Output of a DFT surrogate.

| Compound | Space group | Theory | Result |
|---|---|---|---|
| V₄CSe₅ | C2/m, #12 | ML-r2SCAN | C12 18 GPa |
| La₂AlSb₃O₁₂ | P1, #1 | ML-r2SCAN | net magnetic moment μ 0.000 μB/atom |
| C₂₆H₃₀Co₂N₁₆O₆ | P-1, #2 | ML-r2SCAN+SOC | r2SCAN gap with SOC 2.24 eV |
| CF₃ | P1, #1 | ML-rev-vdW-DF2 | net magnetic moment μ 0.000 μB/atom |